Estimates, from a fitted model

<!-- Ni3In4 ML-estimated volume resistivity: 11.6 μΩ cm -->